a-Sr0.55Si0.4Y0.05O1.42 by ML-r2SCAN (remark: a learned potential made the glass) -> estimated band gap including tail states 4.09 eV
a-Ge0.36Sb0.16Se0.48 by ML-HSE06 (remark: a learned potential made the glass) -> estimated band gap (tail states excluded) 1.65 eV
a-Ga0.09As0.07Te0.36Se0.48 by ML-HSE06 (remark: a learned potential made the glass) -> estimated band gap (tail states excluded) 1.48 eV
a-Si0.66La0.17Ti0.17O1.92 by ML-HSE06 (remark: a learned potential made the glass) -> estimated band gap including tail states 4.84 eV